Properties predicted by machine learning for real and hypothetical materials (not simulated directly):

Within ML-r²SCAN+U, Sr2MgTi4NiO12 (R3) is found to have a Young's modulus of 194 GPa.